Approximate values from a learned model for materials that may not exist.

| crystal | space group | method | remark | result |
|---|---|---|---|---|
| V2Be3Zn | P63/mmc | ML-DFT-r2SCAN | - | predicted energy band gap 0.00 eV |
| β-YSc0.25Ga0.75O3/β-Al0.5In0.25Ga1.25O3 heterostructure, strained to β-Ga2O3 (010) | - | an ML model of a dielectric-dependent hybrid with spin–orbit coupling | this method failed a lab check | conduction band offset (β-Al0.5In0.25Ga1.25O3 relative to β-YSc0.25Ga0.75O3) -1.46 eV |
| SnTaBr4 | P21/c | ML-r2SCAN+U and HSE06 | - | static dielectric constant 12.2 |
| hexagonal ZrNi3(0001) covered by trigonal Ti3O(0001) | - | ML-r2SCAN+rVV10 | this method failed a lab check | work of separation (WoS) 4.84 J/m^2 |
| CuPd(110) on Ga-ended Ti2GaC(0001) (211 MAX structure) | - | ML-r2SCAN+rVV10 | this method failed a lab check | interfacial cleavage energy 3.59 J/m^2 |
| Si(111) contacted by MoP, with interfacial Ca | - | ML-r2SCAN with HSE06 band edges | this method failed a lab check | n-type Schottky barrier height 0.31 eV |
| diamond(110) contacted by Cr3Si | - | ML-DFT-r2SCAN | - | interfacial energy per unit area (γ_int) 4.38 J/m^2 |
| SrBiGe3 | P3 | ML-DFT-r2SCAN | - | plasma energy 2.98 eV |